A fitted model's guesses for materials that may not exist (not calculations).

When a (11-22) slab of hexagonal Y2CS (No. 193) is calculated with ML-r2SCAN+rVV10, the vacuum work function is 2.9 eV.

When amorphous As59Te32Ba9 is calculated with ML-r2SCAN+rVV10 (remark: a learned potential made the glass), the E is 23 GPa.

When hexagonal Sc12Ga3CuSb2C6 (No. 187) is calculated with ML-r2SCAN meta-GGA, the plasma energy ħω_p is 3.4 eV.

When the PdPb2/GaP (100) contact is calculated with ML-r2SCAN meta-GGA, the interfacial energy per unit area (γ_int) is 0.8 J m⁻².

We ran ML-r2SCAN meta-GGA on RhSrY2 (R-3m) and found that its estimated energy band gap is 0.0 eV.

We ran ML-HSE06 hybrid DFT on monoclinic PbAl4O7 (No. 15) and found that its estimated energy band gap is 4.7 eV.

We ran ML-r2SCAN meta-GGA on a neutral vacant oxygen site (VO) in hexagonal SrCdOS (No. 186) (at the O-rich extreme) and found that its E_form is 3.9 eV.

When antimony incorporated on the selenium sublattice (SbSe) in cubic In4Cu2P3RhSe5 (No. 198) is calculated with ML-r2SCAN+rVV10 with HSE06 band edges (remark: further charges may be stable), the (0/−) thermodynamic transition level above the valence band edge is 0.4 eV.

We ran ML-r2SCAN meta-GGA on cubic Sr2AuSb (No. 225) and found that its effective mass of holes is 0.17 m_0.

We ran ML-r2SCAN meta-GGA on monoclinic Mg14NpN11 (No. 11) and found that its electronic contribution to the dielectric constant is 5.8.

When monoclinic ZrV2O5 (No. 9) is calculated with ML-r2SCAN+U, the formation energy per atom is -3.0 eV atom⁻¹.

When a (01-11) slab of trigonal Fe13Sn6Mo26 (No. 143) is calculated with ML-r2SCAN meta-GGA, the vacuum work function is 4.2 eV.

When orthorhombic Sr2SiSe4 (No. 40) is calculated with ML-r2SCAN and r2SCAN+rVV10, the εs is 11.

When Ni (001)/Ta3N5 (110) (pseudobrookite structure) is calculated with ML-r2SCAN+rVV10 with HSE06 band edges, the n-type Schottky barrier is 0.5 eV.

When trigonal La2SeS2 (No. 164) is calculated with ML-r2SCAN+rVV10, the bulk modulus K is 66 GPa.

We ran ML-r2SCAN meta-GGA on orthorhombic Ca3Mg3B4N8 (No. 64) and found that its bulk modulus K is 99 GPa.

When Cu(001) on Bi2O3(−101) (bismite structure) is calculated with ML-r2SCAN+rVV10 (remark: this method failed a lab check), the work of separation is 0.9 J m⁻².

When trigonal SrZrTeO6 (No. 149) is calculated with ML-r2SCAN meta-GGA, the rigidity modulus is 43 GPa.

We ran ML-r2SCAN+rVV10 on P63cm YInO3 (10-10) on top of P63/mcm Hf5Si3 (10-10) (remark: this method failed a lab check) and found that its work of separation is 3.6 J m⁻².

We ran ML-r2SCAN meta-GGA on the crystalline HfCuN2/amorphous ZrO2 interface (remark: a learned potential made the glass) and found that its work per unit area to separate the interface without relaxation is 2.5 J m⁻².

We ran ML-r2SCAN+rVV10 on P6/mmm LaCu2 (0001) on top of Pm-3m VIr3 (110) (remark: this method failed a lab check) and found that its work of separation is 4.3 J m⁻².

We ran ML-r2SCAN meta-GGA on the a-SiO2/a-HfO2 interface with Ag–Y oxide interlayer (cation ratio 50:50) (remark: a learned potential made the glass; this method failed a lab check; the HfO2 is largely crystalline) and found that its Vth shift is -0.86 V.

When P-4m2 InGaAs2 (001) [zincblende (100)] on a F-43m SiC (111)B substrate is calculated with ML-r2SCAN+rVV10 with HSE06 band edges, the valence band lineup (InGaAs2 measured from SiC) is 0.9 eV.

When orthorhombic Er2CrO5 (No. 62) is calculated with ML-r2SCAN+U, the effective mass of holes is 6 m_0.

We ran ML-r2SCAN+rVV10 on Al3Sc(111) on V2C(111) (ζ-Fe2N structure) (remark: this method failed a lab check) and found that its work of separation is 3.1 J m⁻².

We ran ML-r2SCAN meta-GGA on Zn3IrN3 (Cmcm) and found that its rigidity modulus is 51 GPa.

When the (102) surface of ZrNb13N (P4/nmm) is calculated with ML-r2SCAN meta-GGA, the specific surface energy is 2.3 J m⁻².

We ran ML-r2SCAN+rVV10 on amorphous ZrO2-La2O3-HfO2-Al2O3 (molar ratio 79.8:5.5:10.9:3.8) (remark: a learned potential made the glass) and found that its dens. is 5.9 g/cc.

When amorphous Si0.93Mg0.03Sc0.04ON0.64 is calculated with ML-HSE06 hybrid DFT (remark: a learned potential made the glass), the estimated electronic gap counting tail states is 4.3 eV.

We ran ML-r2SCAN+rVV10 on amorphous B2O3-MgO-SiO2-P2O5 (molar ratio 32.4:38.6:23.4:5.5) (remark: a learned potential made the glass) and found that its formation energy per atom (E_form) is -2.7 eV atom⁻¹.

When a (110) slab of tetragonal TiFeAl (No. 107) is calculated with ML-r2SCAN meta-GGA, the specific surface energy is 1.8 J m⁻².

We ran ML-r2SCAN meta-GGA on trigonal PtSeS (No. 156) (remark: without LO-TO splitting) and found that its highest-frequency Γ mode without LO–TO splitting is 311 cm-1.